Output of a DFT surrogate for possibly hypothetical materials (not calculations):

a-Si$_{13}$Te$_{25}$Se$_{62}$ by ML-r2SCAN+D3 (remark: a learned potential made the glass) -> formation energy -0.09 eV per atom
amorphous 82.4SiO$_{2}$·7La$_{2}$O$_{3}$·10.7TiO$_{2}$ by ML-r²SCAN (remark: a learned potential made the glass) -> formation energy -3.04 eV per atom
amorphous Si86Mg14 oxide by ML-r²SCAN (remark: a learned potential made the glass) -> formation energy -2.90 eV per atom
a-Si$_{0.77}$Ta$_{0.23}$O$_{1.461}$N$_{0.436}$ by ML-r²SCAN (remark: a learned potential made the glass) -> formation energy -2.39 eV per atom
amorphous 37Sc$_{2}$O$_{3}$-63TiO$_{2}$ (mol%) by ML-r²SCAN (remark: a learned potential made the glass) -> formation energy -3.12 eV per atom
a-As$_{8}$Sb$_{12}$Te$_{24}$Se$_{56}$ by ML-r2SCAN+D3 (remark: a learned potential made the glass) -> formation energy 0.00 eV per atom
amorphous Si46Sc43Ta11 oxide by ML-r²SCAN (remark: a learned potential made the glass) -> formation energy -3.22 eV per atom
a-Ge$_{13}$As$_{56}$Te$_{31}$ by ML-r2SCAN+D3 (remark: a learned potential made the glass) -> formation energy 0.11 eV per atom
amorphous Si96La4 oxide by ML-r²SCAN (remark: a learned potential made the glass) -> formation energy -2.95 eV per atom
amorphous 62.1SrO-30.3Al$_{2}$O$_{3}$-7.6P$_{2}$O$_{5}$ (mol%) by ML-r²SCAN (remark: a learned potential made the glass) -> formation energy -3.17 eV per atom
a-Al$_{0.61}$Si$_{0.34}$La$_{0.05}$O$_{0.835}$N$_{0.557}$ by ML-r²SCAN (remark: a learned potential made the glass) -> formation energy -2.29 eV per atom
a-Si$_{0.59}$Al$_{0.41}$O$_{1.24}$N$_{0.37}$ by ML-r²SCAN (remark: a learned potential made the glass) -> formation energy -2.49 eV per atom
amorphous Al61Si32Ta7 oxynitride with 30% N by ML-r²SCAN (remark: a learned potential made the glass) -> formation energy -2.41 eV per atom
a-Si$_{0.74}$Sc$_{0.18}$Y$_{0.08}$O$_{1.291}$N$_{0.386}$ by ML-r²SCAN (remark: a learned potential made the glass) -> formation energy -2.62 eV per atom
a-Si$_{0.87}$Ta$_{0.13}$O$_{1.426}$N$_{0.426}$ by ML-r²SCAN (remark: a learned potential made the glass) -> formation energy -2.39 eV per atom
a-Si$_{83}$As$_{17}$ by ML-r2SCAN+D3 (remark: a learned potential made the glass) -> formation energy -0.42 eV per atom
a-Ga$_{7}$Ge$_{3}$Sb$_{2}$Te$_{88}$ by ML-r2SCAN+D3 (remark: a learned potential made the glass) -> formation energy 0.04 eV per atom
a-Si$_{0.65}$Ta$_{0.32}$Y$_{0.03}$O$_{1.38}$N$_{0.51}$ by ML-r²SCAN (remark: a learned potential made the glass) -> formation energy -2.34 eV per atom
a-Ga$_{7}$Si$_{22}$S$_{71}$ by ML-r2SCAN+D3 (remark: a learned potential made the glass) -> formation energy -0.50 eV per atom
amorphous Y51Cd42Ti7 oxide by ML-r²SCAN (remark: a learned potential made the glass) -> formation energy -2.67 eV per atom
amorphous 69.2SiO$_{2}$-28.2La$_{2}$O$_{3}$-2.6TiO$_{2}$ (mol%) by ML-r²SCAN (remark: a learned potential made the glass) -> formation energy -3.33 eV per atom
a-Mg$_{0.95}$Ti$_{0.05}$O$_{0.886}$N$_{0.109}$ by ML-r²SCAN (remark: a learned potential made the glass) -> formation energy -2.48 eV per atom
a-Si$_{0.29}$Y$_{0.28}$Ta$_{0.26}$Sc$_{0.17}$O$_{0.953}$N$_{0.635}$ by ML-r²SCAN (remark: a learned potential made the glass) -> formation energy -2.49 eV per atom
amorphous La53Si47 oxide by ML-r²SCAN (remark: a learned potential made the glass) -> formation energy -3.39 eV per atom